Estimates, from a fitted model

For each compound: ML-estimated Debye characteristic temperature [K]; ML-estimated Vickers hardness H_V [GPa]; ML-estimated average atomic volume [Å³]; ML-estimated formation enthalpy [eV/atom]
GeTe3Os | 190 2.79 25 -0.19
Cu3Sr(ORb)6F2 | 255 2.65 19.4 -1.83
TbCr6Si6 | 629 10.9 13.5 -0.39
KV2O4 | 455 7.4 12.7 -2.51
YTlPt | 190 3.21 22 -0.85
PReSi | 499 14.5 14.2 -0.44
Mg2Ti2CoGe2Ir | 357 7.3 15.3 -0.59
Pb1.76Bi0.24Pd | 157 2.39 24 -0.26
Bi0.8As0.2 | 133 0.323 32 0.01
RhSbP | 419 9.5 18.1 -0.54
Sr0.196Ca0.784Fe4Sb12.08 | 292 4.21 23 -0.19
LuMg3Pt (I4mm, tetragonal) | 244 3.80 21 -0.58
P21/c Rb2GeTe4 | 127 0.97 39 -0.63
Zn0.01Ag0.99Pd1.25Sb | 184 2.63 18.2 -0.32
Li3Ca2NbO6 | 549 5.4 10.9 -2.88
MgGeP2 | 400 8.0 22 -0.41
Ag12Sb4S13 | 127 1.13 22 -0.21
LaY4ZrAlPd2 | 213 3.54 26 -0.57
Eu2InMg2 | 195 1.44 31 -0.38
Li2Al2GeO6 | 656 8.5 10.6 -2.80
Nb3CrTe6 | 223 3.24 24 -0.56
SbCoSe | 371 8.7 18.2 -0.37
MgCoP2O7 | 580 7.8 10.8 -2.51
La0.96MnPb0.04O3 | 430 8.6 12.1 -2.94
SnFe0.25Ni0.75 | 299 4.87 17.1 -0.22
H1.9F0.1 | 166 0.52 11.7 -0.05
BaCo2O3 | 345 6.2 14.5 -1.83
RbBi2Pt4 | 145 2.66 23 -0.28
Gd2RhSc4Ge2 | 271 4.43 22 -0.82
LaFeAs0.7P0.3O0.85 | 324 5.1 17.7 -1.95
YbVSn4 | 231 2.60 23 -0.34
Ba2Cu2V(SeO)2 | 242 4.01 18.7 -1.75